According to ML-r2SCAN+rVV10, RbBaNaCaAs2 [P-1] has a heat of formation of -1.01 eV per atom. At the ML-DFT-r2SCAN level, SrZn3Ga [Amm2] shows a heat of formation of -0.29 eV per atom. At the ML-DFT-r2SCAN level, Hf6TiIn5 [P2/m] shows a heat of formation of -0.21 eV per atom. At the ML-DFT-r2SCAN level, orthorhombic Cu3Te4As3Pd17 [Cmmm] shows a heat of formation of -0.25 eV per atom. At the ML-DFT-r2SCAN level, trigonal manganese(II) tellurite [P31] shows a heat of formation of -1.44 eV per atom. At the ML-DFT-PBEsol level, monoclinic La4Zn3O9 [P21/c] shows a heat of formation of -2.67 eV per atom. At the ML-r2SCAN+rVV10 level, trigonal AlSe2 [P-3m1] shows a heat of formation of -0.64 eV per atom. According to ML-DFT-r2SCAN, YIrInGa4 [P2/c] has a heat of formation of -0.54 eV per atom. At the ML-DFT-r2SCAN level, In7Ga7Ni2Ru7Pt8 [P-3] shows a heat of formation of -0.40 eV per atom. According to ML-r2SCAN+rVV10, Sn2Ta2O5 [P-1] has a heat of formation of -2.31 eV per atom. At the ML-DFT-r2SCAN level, monoclinic Mg3Al14Fe2Ag3Pt6 [C2/m] shows a heat of formation of -0.62 eV per atom. At the ML-r2SCAN+rVV10 level, triclinic SrAg3Sn2Bi3Rh [P1] shows a heat of formation of -0.20 eV per atom. At the ML-DFT-HSE06 level, triclinic Ba2WS5 [P1] shows a heat of formation of -1.44 eV per atom. At the ML-DFT-r2SCAN level, hexagonal K3La9O3(BO3)8 [P-62m] shows a heat of formation of -3.25 eV per atom. At the ML-DFT-r2SCAN level, hexagonal ScZr2N3 [P63mc] shows a heat of formation of -2.04 eV per atom. At the ML-DFT-r2SCAN level, Sc4PdIn3 [P4/mmm] shows a heat of formation of -0.63 eV per atom.